# Properties predicted by machine learning (not simulated directly)

Compound  Theory  Remark  Average cation CN
glassy Nb0.61B0.23Hf0.16O2.19  ML-r²SCAN+rVV10  a learned potential made the glass  5.18